Machine-learning estimates for real and hypothetical materials (not simulated directly).

Sr5Co2F16 [Ccce] by ML-r2SCAN+U and HSE06 → reflectance below the gap 0.0413
monoclinic Ag2Mo2RhO9 [C2, monoclinic] by ML-HSE06 → reflectance below the gap 0.171
triclinic BiNiF10 [P-1, triclinic] by ML-r2SCAN and r2SCAN+rVV10 → reflectance below the gap 0.079
tetragonal SrMgZnN2 [I4mm, tetragonal] by ML-r2SCAN → reflectance below the gap 0.173